Estimated by a model fitted to DFT

The I_O-N_i pair in alpha-quartz SiO2 was studied in surrogate HSE06, where its binding energy of the neutral pair equals 4.08 eV.

A single B atom replacing Al and Sn at a site normally held by Al side by side in rhombohedral perovskite LaAlO3 was studied in ML-estimated HSE06, where its binding energy (positive if they attract) (B_Al(0) + Sn_Al(0) + e⁻ → B_Al–Sn_Al(-1)) equals 0.38 eV.

The nearest-neighbour pair of the Sc_Al substitutional defect and one Be atom in place of a host Al atom in w-AlN was studied in estimated HSE06, where its binding energy at E_F = the valence band's top equals 0.12 eV.

One Fe atom in place of a host Si atom as a nearest neighbour of one S atom in place of a host Si atom in 4H-SiC was studied in estimated HSE06, where its binding energy (positive if they attract) (between neutral defects) equals 2.29 eV.

Within ML-estimated HSE06, a missing hafnium atom beside a sulfur atom occupying an oxygen site in hafnon, HfSiO4 is found to have a pair binding energy (S_O(+2) + v_Hf(0) → S_O–v_Hf(+2)) of 7.19 eV.

The Ge_Mg-Cu_i pair in rock-salt MgO was studied in estimated HSE06, where its pair binding energy for a Fermi level at mid-gap equals -0.47 eV.

A complex of Ta replacing a W atom and Ti replacing a W atom in bulk 2H-WS2 was studied in surrogate HSE06, where its binding energy for Ta_W(-1) + Ti_W(-2) → Ta_W–Ti_W(-3) equals -1.18 eV.

Within estimated HSE06, the first-neighbour pair formed by a single Cl atom replacing N and Cl on the N sublattice in wurtzite GaN is found to have a binding energy (attraction positive) for Cl_N(+2) + Cl_N(+2) → Cl_N–Cl_N(+4) of -1.54 eV.

Within ML-HSE06, Sn occupying one Ga site next to K at an interstitial site in β-Ga2O3 (C2/m) is found to have a binding energy for all-neutral constituents of -0.38 eV.

The Hf_Si-Y_Zr pair in zircon, ZrSiO4 was studied in ML-predicted HSE06, where its binding energy (positive if they attract) (Hf_Si(0) + Y_Zr(0) → Hf_Si–Y_Zr(0)) equals 0.23 eV.

Within ML-predicted HSE06, the first-neighbour pair formed by the Si-on-O substitution and B occupying one Ga site in crystalline InGaZnO4, with Ga and Zn ordered in rows is found to have a binding energy for all-neutral constituents of 1.28 eV.

Within ML-predicted HSE06, substitutional tin on the zinc sublattice next to a vacancy on the sulfur site in zinc-blende ZnS (F-43m) is found to have a binding energy (positive if they attract) (Fermi level at the conduction band's bottom) of 1.54 eV.